Mg<sub>3</sub>La contact on Ge(001) by ML-r²SCAN with HSE06 band edges (remark: this method failed a lab check) => barrier height Φ<sub>Bn</sub> 0.30 eV
amorphous Ti71B21Si5C3 by ML-r²SCAN (remark: a learned potential made the glass; the modulus is about 15% above a fully relaxed glass's) => tensile modulus 146 GPa
ML GaTe contacted by As(01-12) by ML-r²SCAN+rVV10 => unrelaxed W<sub>sep</sub> 0.28 J/m2
K<sub>3</sub>PaPu<sub>2</sub>O<sub>9</sub> in P-3m1 by ML-r²SCAN => conduction-band effective mass 11.1 m₀
C<sub>11</sub>H<sub>11</sub>Br<sub>2</sub>NO<sub>5</sub> in P-1, Bi<sub>N</sub> defect, under the most favorable growth conditions for the defect by ML-r²SCAN with HSE06 band edges (remark: further charges may be stable) => midgap formation energy 2.33 eV
WSb<sub>2</sub>O<sub>6</sub> in Aea2 by ML-r²SCAN (remark: without LO-TO splitting) => maximum zone-center phonon frequency (no LO-TO splitting) 982 cm⁻¹
LaHgF<sub>5</sub> in C222<sub>1</sub> by ML-r²SCAN => estimated band gap 3.29 eV
TiTeSe2O8 in P21/m by ML-r²SCAN+rVV10 => E<sub>f</sub> -1.47 eV/atom